Surrogate-model predictions for real and hypothetical materials (not simulated directly)

Na(110) on LiGaO2(010) (β-NaFeO2 structure) / ML-r²SCAN+rVV10 (remark: this method failed a lab check) / interfacial work of separation: 0.9 J/m^2
Ir(111)/Zr-terminated Zr2SnC(0001) / ML-r²SCAN+rVV10 (remark: this method failed a lab check) / interfacial work of separation: 5.8 J/m^2